Approximate values from a learned model for materials that may not exist (not first-principles results)

With ML-r2SCAN+U, we obtain for neutral v_O in SrZnMg(PO₄)₂ (P1̄) (under oxygen-rich conditions) a formation energy of 4.66 eV.

Calculations on neutral v_Te in LiCuInGaTe₄ (I4̄) (under tellurium-rich conditions) with ML-r2SCAN+rVV10 yield a formation energy of 2.44 eV.

Calculations on a neutral Cl vacancy in LiTl2AlCl6 (Fm-3m) (Cl-rich) with ML-r²SCAN yield a formation energy of 3.77 eV.

Calculations on neutral v_Se in Sr₄As₂Se (I4̄2d) (under selenium-rich conditions) with ML-r2SCAN+rVV10 yield a formation energy of 5.08 eV.

With ML-r²SCAN, we obtain for neutral v_Au in ZrTi₃GeAu₇ (Cm) (under gold-rich conditions) a formation energy of 1.27 eV.

With ML-r²SCAN, we obtain for neutral v_Ca in intermetallic Ca₄Pt (Cmce) (under calcium-rich conditions) a formation energy of 1.33 eV.

With ML-r²SCAN, we obtain for neutral v_H in C₄H₉NO₄S (Pc) (under hydrogen-rich conditions) a formation energy of 1.73 eV.

Calculations on neutral v_N in hafnium niobium nitride Hf₄NbN₄ (I4/m) (under nitrogen-rich conditions) with ML-r²SCAN yield a formation energy of 3.78 eV.

Calculations on neutral v_Pt in intermetallic Zr₂NbPt (Ama2) (under platinum-rich conditions) with ML-r²SCAN yield a formation energy of 4.73 eV.

Calculations on neutral v_Cd in Cd₃Al₂Si₃O₁₂ garnet (under cadmium-rich conditions) with ML-r²SCAN yield a formation energy of 6.56 eV.

With ML-r2SCANh, we obtain for neutral v_S in yttrium zinc sulfide Y₂Zn₂S₅ (C2/c) (under sulfur-rich conditions) a formation energy of 3.92 eV.

With ML-r2SCAN+rVV10, we obtain for neutral v_F in tin tantalum fluoride SnTaF₇ (P2₁) (under fluorine-rich conditions) a formation energy of 5.35 eV.